Estimated by a model fitted to DFT

Within ML-r2SCAN+rVV10, t-ZrO2(100) on top of Na2PtO2(001) is found to have a work of separation (WoS) of 1.17 J/m². rhombohedral Al2O3(0001) on top of Nd2O2Se(0001) was studied in ML-r2SCAN+rVV10, where its work of separation (WoS) equals 1.87 J/m². TiRe(100) on top of TlCl(110) was studied in ML-r2SCAN+rVV10 (remark: this method failed a lab check: work of separation), where its work of separation (WoS) equals 1.3 J/m². Within ML-r2SCAN+rVV10, Zr3O(10-11) on top of GaAs(100) (remark: this method failed a lab check: work of separation) is found to have a work of separation (WoS) of 3.31 J/m². Within ML-r2SCAN+rVV10, FeAl3Si2(100) on top of LiO(10-10) (remark: this method failed a lab check: work of separation) is found to have a work of separation (WoS) of 0.95 J/m². Within ML-r2SCAN+rVV10, Ti6Ge5(010) on top of Y2BiO2(001) is found to have a work of separation (WoS) of 2.48 J/m². CuAu(101) on top of WB(112) was studied in ML-r2SCAN+rVV10, where its work of separation (WoS) equals 3.03 J/m². Within ML-r2SCAN+rVV10, In(101)/WO2(100) (tugarinovite type) (remark: this method has passed no lab check, and failed one on pairs that react) is found to have an interfacial cleavage energy of 0.95 J/m². SrS(100) on top of In4Te3(010) was studied in ML-r2SCAN+rVV10, where its work of separation (WoS) equals 0.28 J/m². Within ML-r2SCAN+rVV10, SnO2(100) on top of GaBO3(10-11) is found to have a work of separation (WoS) of 1.07 J/m². I4/mmm Y2BiO2(103) on Pbcn Rh2S3(001) was studied in ML-r2SCAN+rVV10 (remark: this method failed a lab check: work of separation), where its work of separation (WoS) equals 1.6 J/m². Within ML-r2SCAN+rVV10, TiSi2(111) [Fddd] on top of AlF3(01-12) (remark: this method failed a lab check: work of separation) is found to have a work of separation (WoS) of 0.31 J/m². Within ML-r2SCAN+rVV10, SrSn(010) on top of PdHg(110) is found to have a work of separation (WoS) of 1.26 J/m². Within ML-r2SCAN+rVV10, KO(110) on top of SrSnO3(001) is found to have a work of separation (WoS) of 0.87 J/m². Within ML-r2SCAN+rVV10, hexagonal C(0001) on top of TbMg(110) is found to have a work of separation (WoS) of 0.97 J/m². Sb(0001)/Ca-terminated CaTiO3(010) (orthorhombic perovskite type) was studied in ML-r2SCAN+rVV10 (remark: this method failed a lab check: a work of adhesion's change between two substrates), where its interfacial cleavage energy equals 0.4 J/m². Within ML-r2SCAN+rVV10, Pt(110) on top of SrMoO4(001) (remark: this method failed a lab check: work of separation) is found to have a work of separation (WoS) of 1.01 J/m². Within ML-r2SCAN+rVV10, P-62m TaN(11-20) on P213 CoSi(100) is found to have a work of separation (WoS) of 2.08 J/m². P42/mnm CoGa3(001) on Cmcm InBr(010) was studied in ML-r2SCAN+rVV10 (remark: this method failed a lab check: work of separation), where its work of separation (WoS) equals 1.2 J/m². Ga2AsP(100) [zincblende (110)] on top of AlAs(110) was studied in ML-r2SCAN+rVV10, where its work of separation (WoS) equals 1.97 J/m². NbSe2(0001) on top of AuI(001) was studied in ML-r2SCAN+rVV10 (remark: this method failed a lab check: work of separation), where its work of separation (WoS) equals 0.27 J/m². Within ML-r2SCAN+rVV10, YZn(100) on top of TeO2(100) (remark: this method failed a lab check: work of separation) is found to have a work of separation (WoS) of 5.27 J/m². Within ML-r2SCAN+rVV10, I41/amd Sn(100) on P6/mmm ScB2(0001) is found to have a work of separation (WoS) of 2.57 J/m². Fm-3m Rb2SnCl6(100) on Pm-3m CsBr(110) was studied in ML-r2SCAN+rVV10, where its work of separation (WoS) equals 0.19 J/m². Within ML-r2SCAN+rVV10, Pnma Pt3Ge2(101) on Pm-3m PdCu3(100) is found to have a work of separation (WoS) of 2.84 J/m². ThSe(100) on top of VB(010) was studied in ML-r2SCAN+rVV10, where its work of separation (WoS) equals 2.58 J/m². TaIr3(111) on top of YCu5(10-10) was studied in ML-r2SCAN+rVV10, where its work of separation (WoS) equals 3.93 J/m². Within ML-r2SCAN+rVV10, Fm-3m K2SnCl6(110) on P-43m Cu3NbSe4(110) is found to have a work of separation (WoS) of 0.27 J/m². BaCu4S3(010) on top of InNbO4(110) was studied in ML-r2SCAN+rVV10, where its work of separation (WoS) equals 1.01 J/m². I41/amd YVO4(110) on P42/mmc PtS(110) was studied in ML-r2SCAN+rVV10, where its work of separation (WoS) equals 0.67 J/m². Im-3m Nb(111) on Fm-3m Pt(111) was studied in ML-r2SCAN+rVV10, where its work of separation (WoS) equals 5.02 J/m². Within ML-r2SCAN+rVV10, Ru(10-11) on top of ZnSnF6(01-12) (remark: this method failed a lab check: work of separation) is found to have a work of separation (WoS) of 0.7 J/m².